- CaYLiS₃ (Pnma, No. 62): ML-DFT (r2SCAN) electron effective mass 0.60 m0
- (201) ScZr₂Sb surface (P4₂/mmc, No. 131): ML-DFT-PBEsol electron work function 3.54 eV
- BaBi2CoO5 (Pnma): ML-r2SCAN+U electron effective mass 0.77 m0
- Ca₂Cu₄GeSi₃ (P4/mmm, No. 123): ML-DFT (r2SCAN) modulus of rigidity 51 GPa
- interface of NaTaO₃ with KNb₀.₂₅Ta₀.₇₅O₃, coherently strained to (001)-oriented BiScO₃: an ML model of a dielectric-dependent hybrid + spin-orbit coupling (remark: this method failed a lab check) valence band discontinuity ΔEv (positive if higher in NaTaO₃) -0.05 eV
- MgZrNb2O8 (C2/c): ML-DFT (r2SCAN) clamped-ion dielectric permittivity ε(∞) 4.70
- cubic SnF₃ (111) grown on hexagonal TlInS₂ (101̄4), lattice match 2: ML-r2SCAN+rVV10 with HSE06 band edges valence band discontinuity ΔEv (positive if higher in SnF₃) -2.13 eV
- Cu2FeGaS4 (P-3): ML-DFT (r2SCAN) (remark: without LO-TO splitting) maximum zone-center phonon frequency (no LO-TO splitting) 368 cm-1
- Y₂HgC₂ (I4/mmm, No. 139): ML-DFT-PBEsol E_f -0.36 eV atom⁻¹
- Zr₅Pb₃ contact on ZnSe (110): ML-DFT (r2SCAN) γ_int -0.36 J/m²
- Co5Ni2Rh2 (P-1): ML-DFT-PBEsol electrical resistivity at 300 K 6.1 μΩ·cm
- Pb₂Te₅ (C2/m, No. 12), Pb/Te site exchange, charge: 0: ML-r2SCAN+rVV10 close anti-site pair energy 0.78 eV
- ZrSiS/single-layer MoSi₂N₄: ML-r2SCAN+rVV10 work of separation without relaxation 0.32 J/m²
- BaBeGeO₄ (Pmc2₁, No. 26): ML-DFT (r2SCAN) low-frequency dielectric constant 9.8
- 1T-TaS₂/single-layer phosphorene: ML-r2SCAN+rVV10 work of separation without relaxation 0.31 J/m²
- Zn₂CuTeMo₂O₁₂ (P1, No. 1): ML-DFT (r2SCAN) effective mass of a hole (m*h) 9.8 m0